crystal & symmetry & method & result \\
\hline
SrLa5ZrSe12 & I-4, no. 82 & ML-r2SCAN+rVV10 & plasma energy 1.7 eV \\
Be6InBi & P4/mmm & ML-r2SCAN & plasma energy 7.0 eV \\
Sc3GaTe4 & I4/mmm & ML-r2SCAN+rVV10 & plasma energy 3.2 eV \\
LaFeZn2Ga4 & P-4m2 & ML-r2SCAN & plasma energy 3.0 eV \\
La6Au5As & Immm & ML-r2SCAN & plasma energy 3.2 eV \\
Ba2Li2Zn6Sn3Au8 & R3m & ML-r2SCAN & plasma energy 3.9 eV \\
Li7ZnCu2 & Pmmn, no. 59 & ML-r2SCAN & plasma energy 5.5 eV \\
Ti2V3CoSi5 & Immm, no. 71 & ML-r2SCAN & plasma energy ħω_p (r2SCAN) 2.1 eV \\
Zr3Ga8Pd4Rh7 & Im-3m, no. 229 & ML-r2SCAN & plasma energy 2.9 eV \\
ScTiWC3 & P3m1, no. 156 & ML-r2SCAN, from the Fermi surface & mean plasma frequency 3.8 eV \\
Y2Ir4GeSn3 & P-4m2, no. 115 & ML-r2SCAN & plasma energy 3.7 eV \\
YMg2 & I4/mmm, no. 139 & ML-r2SCAN & plasma energy 4.3 eV \\
Ta2IrAl3 & P63/mmc, no. 194 & ML-r2SCAN & plasma energy ħω_p (r2SCAN) 3.3 eV \\
Hf2Ir5Ga & Pbam, no. 55 & ML-r2SCAN & plasma energy 2.8 eV \\
Sc2CuSn & Pmma, no. 51 & ML-r2SCAN & plasma energy 3.1 eV \\
CaY2Pd & Cmcm & ML-r2SCAN & plasma energy 2.3 eV \\